ML estimates (not calculations):

SrY2Ag in Cmcm; ML-r²SCAN; plasma frequency 2.01 eV
MgAu3Al5 in P4/nmm; ML-r²SCAN; plasma frequency 6.39 eV
Y5Sc5Ge4Se4 in P1; ML-r²SCAN; plasma frequency 2.33 eV
MgMn2Ag3Ir10 in Immm; ML-r²SCAN; plasma frequency 3.18 eV
CaSb2Bi2 in P21/m; ML-r²SCAN; plasma energy in r2SCAN 3.13 eV
Sr2ZnPt in R3m; ML-r²SCAN+rVV10; plasma frequency 3.59 eV
CaSnGe in P3m1; ML-r²SCAN; plasma frequency 1.31 eV
Sc8Nb6In2Ga5Mo2 in Cmmm; ML-r²SCAN; plasma frequency 2.35 eV
CrCoB in Pnma; ML-r²SCAN; plasma frequency 1.45 eV
Ca2LaBiN in P4/mmm; ML-r²SCAN; plasma energy in r2SCAN 3.44 eV
Ba3Ir4Ge2 in C2/m; ML-r²SCAN; plasma frequency 2.57 eV
Hf4Sn4C5 in Cccm; ML-r²SCAN; plasma frequency 4.34 eV
TiCu2Cd in P4/nmm; ML-r²SCAN, from the Fermi surface; mean plasma frequency 4.42 eV
AuGaRu in I4/mmm; ML-r²SCAN; plasma frequency 4.82 eV
VPd8Cu2 in C2/m; ML-r²SCAN; plasma frequency 2.89 eV
Hf3Ta3Be15RuRh2 in P1; ML-r²SCAN; plasma frequency 2.62 eV
BaLa2In3Sn18 in Amm2; ML-r²SCAN; plasma frequency 3.86 eV
Y3Ag3Zn8 in Immm; ML-r²SCAN; plasma frequency 3.89 eV
TiAs7S12 in I-43m; ML-r²SCAN+rVV10; plasma frequency 0.96 eV
Nd2PtAs in Cmcm; ML-r²SCAN+rVV10; plasma frequency 3.17 eV
La2MgAg3Cu4 in P-4m2; ML-r²SCAN; plasma frequency 4.34 eV
Ni9Ge3P4S16 in F222; ML-r²SCAN; plasma frequency 0.97 eV
BaPdCuAl in R3m; ML-r²SCAN; plasma frequency 5.09 eV
Sr2PtIn in Amm2; ML-r²SCAN; plasma frequency 3.68 eV